Calculated results with some random noise added

crystal  symmetry  system  theory  remark  result
monoclinic ZrO2  P21/c  Cl on O's site next to interstitial H  approximate HSE06  the host may rearrange around Cl_O(+3)  stabilization energy of the pair in Cl_O(+3) + H_i(+1) → Cl_O–H_i(+4) -0.16 eV
rhombohedral LaAlO3  -  complex of Mg substituting for Al and N substituting for O  approximate HSE06  -  charge-conserving binding energy for Mg_Al(-1) + N_O(+4) → Mg_Al–N_O(+3) 1.24 eV